Estimated by a model fitted to DFT

With ML-estimated HSE06, we obtain for B on In's site next to Ta on In's site in zinc-blende InP (F-43m) an E_bind for B(In)^0 + Ta(In)^2+ → (B(In)-Ta(In))^2+ (isolated defects minus complex) of 0.01 eV.
Calculations on the lanthanum–sodium complex (La(Zn)–Na(i)) in sphalerite (zinc sulfide) with surrogate HSE06 yield an E_bind for La(Zn)^1+ + Na(i)^1+ + 2 e⁻ → (La(Zn)-Na(i))^0 (isolated defects minus complex) of -0.06 eV.